Ti4AuPN2 (P-6m2, hexagonal) was studied in ML-revTPSS, where its predicted band gap equals 0.0 eV.
Within ML-r2SCAN+rVV10, KNaSn2Br6 (R3) is found to have a predicted band gap of 2.5 eV.